Learned estimates of DFT results for materials that may not exist

With ML-r2SCAN meta-GGA, we obtain for Sc3N4 [Fdd2] a predicted band gap of 0.00 eV.
With ML-r2SCAN meta-GGA, we obtain for RhNi6CuCa4 [Pbcm] a predicted band gap of 0.00 eV.